Estimates for ideal, clean interfaces

## Ti₅Te₄(100) on Zr₅Te₆(11-20)
ML-r²SCAN+rVV10 results
W_sep: 0.6 J/m^2

## P63/mmc MnSb(10-10) on P-6m2 MoC(11-20)
ML-r²SCAN+rVV10 results
W_sep: 2.4 J/m^2

## YB₂(10-11) on NdPt₂(110)
ML-r²SCAN+rVV10 results
W_sep: 3 J/m^2

## Fe(100) on HfB₂(10-11)
ML-r²SCAN+rVV10 results
W_sep: 4.3 J/m^2

## HfC(001) (rock salt type)–Ni(001) interface
ML-r²SCAN+rVV10 results
remark: this method has passed no lab check, and failed one on pairs that react
W_sep: 3.3 J/m^2

## ZrSi(010) on Ba₂Bi₂O₅(100)
ML-r²SCAN+rVV10 results
remark: this method failed a lab check: work of separation
W_sep: 1.1 J/m^2

## Cmcm ZrSi2(021) on R3m Sb2TeSe2(0001)
ML-r²SCAN+rVV10 results
remark: this method failed a lab check: work of separation
W_sep: 0.5 J/m^2

## Pt₃Ge(101) on Si₂N₂O(100)
ML-r²SCAN+rVV10 results
remark: this method failed a lab check: work of separation
W_sep: 2.3 J/m^2

## MgAg(100) on LaBi(100)
ML-r²SCAN+rVV10 results
W_sep: 1.4 J/m^2

## P4/mmm Ba2Nb5O9(001) on Fm-3m KH(100)
ML-r²SCAN+rVV10 results
remark: this method failed a lab check: work of separation
W_sep: 1.8 J/m^2

## TaSi₂(10-10) on GaAs(110)
ML-r²SCAN+rVV10 results
remark: this method failed a lab check: work of separation
W_sep: 1.8 J/m^2

## Zr₃Ge(100) on hexagonal YSi₂(10-10)
ML-r²SCAN+rVV10 results
W_sep: 3.5 J/m^2

## Pm-3m Ca3SnO(110) on Fm-3m GeTe(110)
ML-r²SCAN+rVV10 results
W_sep: 1.1 J/m^2

## P21/m Ir4Si5(100) on Fd-3m Ge(111)
ML-r²SCAN+rVV10 results
remark: this method failed a lab check: work of separation
W_sep: 2 J/m^2

## NiAl(111) on wurtzite CuI(10-10)
ML-r²SCAN+rVV10 results
remark: this method failed a lab check: work of separation
W_sep: 1.7 J/m^2

## HfB₂(11-20) on ScPt₃(100)
ML-r²SCAN+rVV10 results
W_sep: 4.6 J/m^2

## I4/mcm Ta2Ni(110) on P4/mmm TiAl(101)
ML-r²SCAN+rVV10 results
W_sep: 4.8 J/m^2

## I41/a SrMoO4(001) on P63mc ZnO(11-20)
ML-r²SCAN+rVV10 results
W_sep: 1.3 J/m^2

## Li₂O(110) (antifluorite type)–Rh(111) interface
ML-r²SCAN+rVV10 results
remark: this method failed a lab check: a work of adhesion's change between two substrates
W_sep: 1.5 J/m^2

## Co₂MnAl(100) on SiSe₂(110)
ML-r²SCAN+rVV10 results
remark: this method failed a lab check: work of separation
W_sep: 1.2 J/m^2

## I4/mmm TiAl3(112) on R-3m Bi3Se4(0001)
ML-r²SCAN+rVV10 results
W_sep: 1.3 J/m^2

## LiTl(110) on MgS(100)
ML-r²SCAN+rVV10 results
remark: this method failed a lab check: work of separation
W_sep: 0.5 J/m^2

## Ta-ended TaB₂(0001) (aluminium diboride type)–Ru(0001) interface
ML-r²SCAN+rVV10 results
remark: this method has passed no lab check, and failed one on pairs that react
W_sep: 6.1 J/m^2

## NbAu₂(10-11) on CsICl₂(10-11)
ML-r²SCAN+rVV10 results
remark: this method failed a lab check: work of separation
W_sep: 1.8 J/m^2